Estimated by a model fitted to DFT

Migration of the Ti interstitial in ordered In0.5Ga0.5As in #115 (ordered zinc-blende, neutral charge state) was studied in estimated r²SCAN, where its migration barrier equals 0.81 eV.

Migration of the Br interstitial in WSe2 in #194 (bulk 2H, 1+ charge state) was studied in surrogate HSE06, where its migration barrier equals 0.9 eV.

Within estimated HSE06, migration of the Te interstitial in ordered Hf0.5Zr0.5O2 in #7 (ordered ferroelectric, neutral charge state) is found to have a migration barrier of 1.06 eV.

Within surrogate r²SCAN, Mn migration by the vacancy mechanism in GaN in P63mc (wurtzite, on Ga's site, paired with a vacancy of Ga, charge +1) is found to have a migration barrier of 2.73 eV.